Surrogate-model predictions

| compound | case | theory | binding energy (positive if they attract) (Ba_Hf(-2) + P_O(-1) → Ba_Hf–P_O(-3)) [eV] |
|---|---|---|---|
| m-HfO2 | complex formed by phosphorus replacing oxygen and barium replacing hafnium | ML-HSE06 | -0.21 |